These calculated values have been blurred a little, so none is exact

A cadmium dopant on a gallium site next to a germanium dopant on a gallium site (Cd(Ga)–Ge(Ga)) in wurtzite gallium nitride in P63mc was studied in approximate HSE, where its association energy (Cd(Ga)′ + Ge(Ga)^{•} -> (Cd(Ga)-Ge(Ga))^{×}, energy released on pairing) equals 0.08 eV.

Within approximate HSE, a tin dopant on an indium site next to fluorine in an interstitial position (Sn(In)–F(i)) in bixbyite indium oxide in Ia-3 (remark: F_i can rearrange into a lower defect) is found to have an association energy (Fermi energy at mid-gap, energy released on pairing) of 0.77 eV.

Within approximate HSE, an aluminum dopant on a gallium site next to a chlorine dopant on an oxygen site (Al(Ga)–Cl(O)) in beta-gallium oxide in C2/m is found to have an association energy (Al(Ga)^{×} + Cl(O)^{•} -> (Al(Ga)-Cl(O))^{•}, energy released on pairing) of -0.1 eV.

A gallium dopant on a cadmium site next to a missing tellurium atom (Ga(Cd)–V(Te)) in zinc-blende cadmium telluride in F-43m was studied in approximate HSE, where its association energy (Fermi energy at the valence band edge, energy released on pairing) equals -0.7 eV.

Within approximate HSE, Bi on Si's site next to Te on Si's site in diamond cubic Si in Fd-3m is found to have a donor ionization energy (+1/0) of -0.25 eV.

Al on Zr's site next to Ge on Zr's site in monoclinic ZrO2 in P21/c was studied in approximate HSE, where its (-1/-3) charge transition level above the VBM equals 3.97 eV.

Within approximate HSE, a hafnium dopant on an aluminum site next to a missing oxygen atom (Hf(Al)–V(O)) in rhombohedral lanthanum aluminate is found to have an association energy (Fermi energy at mid-gap, energy released on pairing) of -1.12 eV.

Within approximate r²SCAN, Mo migration by the interstitial mechanism in WSe2 in P63/mmc (bulk 2H, charge +2, unpaired electrons: 4) (remark: r2SCAN's barrier changed by -0.13 eV from the smaller supercell to the larger, so it may not be converged in the cell's size) is found to have a migration barrier within the (0 0 1) plane of 1.68 eV.